Q: What does ML-r2SCAN meta-GGA give for orthorhombic TaTi7Ge2CN10 (space group C222)?
A: The predicted band gap is 0.00 eV.

Q: What does ML-r²SCAN+rVV10 with HSE06 band edges give for the Al_Ge defect in orthorhombic GeSe2 (space group Fdd2) (at the defect's most favorable μ limit) (remark: further charges may be stable)?
A: The formation energy with Fermi level in mid gap is 0.29 eV.